Estimates, from a fitted model

For each compound: ML-estimated modulus of compression [GPa]; ML-estimated total thermal conductivity [W/m·K]
ZrSnO: 112 20
Ge₂NbRh₂: 191 11
CaS0.99O0.01: 64 15
MnZrS3: 55 1.8
Fe0.1Co1.9B: 240 19
TmCd3Ir4O12: 191 3.1
Na₂NiO₃ (space group C2/m): 96 5.7
Mg₀.₈₅Fe₀.₁₅O: 163 7.5
TiS₁.₈₄O₀.₁₆ (space group P3̄m1): 48.4 3.5
Ce₄C₇: 90 7.0